ML-r2SCAN meta-GGA predicts that tetragonal TaTi14Zn (P4/mmm) has a ħω_p of 2.56 eV. ML-r2SCAN meta-GGA predicts that orthorhombic Hg3Pd2 (Cmcm) has a ħω_p of 5.53 eV. ML-r2SCAN meta-GGA gives tetragonal C4FePd3Ta9Ti3 (P4/mmm) a ħω_p of 2.73 eV. ML-r2SCAN meta-GGA predicts that orthorhombic InMgZn10 (Pmmm) has a ħω_p of 7.17 eV. ML-r2SCAN meta-GGA gives tetragonal CaGa4Pt3 (P4/mmm) a ħω_p of 5.96 eV. ML-r2SCAN meta-GGA gives PtZn8 (Pm) a ħω_p of 6.96 eV. ML-r2SCAN meta-GGA gives tetragonal DyHg2SSe3 (I4/mmm) a ħω_p of 3.33 eV. ML-r2SCAN meta-GGA predicts that cubic CaIn9La6Sn (I-43m) has a ħω_p of 2.15 eV. ML-r2SCAN meta-GGA predicts that hexagonal CaMg10Rh6Y14 (P-62m) has a ħω_p of 2.23 eV. ML-r2SCAN meta-GGA gives hexagonal GaIn2Y6 (P-62m) a Drude plasma frequency calculated with r2SCAN of 2.29 eV. ML-r2SCAN meta-GGA gives cubic Pd2TiZn (Fm-3m) a ħω_p of 4.64 eV. ML-r2SCAN meta-GGA gives tetragonal Ge8InLa4Y7 (I4/mmm) a ħω_p of 1.73 eV. ML-r2SCAN meta-GGA predicts that rhombohedral Al4Au3Mg7Si6 (R3m) has a ħω_p of 3.65 eV. ML-r2SCAN meta-GGA predicts that orthorhombic AlIr3Sr2 (Cmmm) has a ħω_p of 4.44 eV. ML-r2SCAN meta-GGA gives WNi9Ge2 (P4/mmm) a ħω_p of 2.62 eV. ML-r2SCAN meta-GGA gives tetragonal Au2In2Sr (I4/mmm) a ħω_p of 5.91 eV. ML-r2SCAN meta-GGA gives Zr6IrC4 (Cmcm) a ħω_p of 2.73 eV. ML-r2SCAN meta-GGA gives tetragonal Ag2AlMn (P4/mmm) a ħω_p of 5.99 eV. ML-r2SCAN meta-GGA predicts that tetragonal Ca2CsGe3Pt4 (I4/m) has a ħω_p of 3.31 eV. ML-r2SCAN meta-GGA gives orthorhombic CdPt2Sb2 (Immm) a ħω_p of 5.44 eV. ML-r2SCAN meta-GGA predicts that rhombohedral Au3BaSi (R3m) has a ħω_p of 4.47 eV. ML-r2SCAN+U predicts that orthorhombic O12VW4 (Fmm2) has a ħω_p of 2.64 eV. ML-r2SCAN meta-GGA predicts that orthorhombic BIrPtZn8 (Cmmm) has a ħω_p of 4.77 eV. ML-r2SCAN meta-GGA predicts that tetragonal AcIr6Pt3Rh3 (P4mm) has a ħω_p of 4.68 eV. ML-r2SCAN meta-GGA predicts that Y3Sn11 (Immm) has a ħω_p of 4.44 eV. ML-r2SCAN meta-GGA predicts that ZrNiMn (P63/mmc) has a ħω_p of 3.54 eV. ML-r2SCAN meta-GGA predicts that orthorhombic CaCu3Sr (Cmcm) has a ħω_p of 4.46 eV. ML-r2SCAN meta-GGA predicts that monoclinic ErN4Sc2Ta (P2/m) has a ħω_p of 5.57 eV. ML-r2SCAN meta-GGA gives orthorhombic AsBPd6Sr2 (Pmn21) a ħω_p of 2.53 eV. ML-r2SCAN meta-GGA gives tetragonal AgPdSc (I4mm) a ħω_p of 4.62 eV. ML-r2SCAN meta-GGA gives monoclinic Au6NbRh2 (C2/m) a ħω_p of 3.64 eV. ML-r2SCAN meta-GGA predicts that tetragonal Ag4NbNi31Ti2Zn3 (P4/mmm) has a ħω_p of 3.00 eV.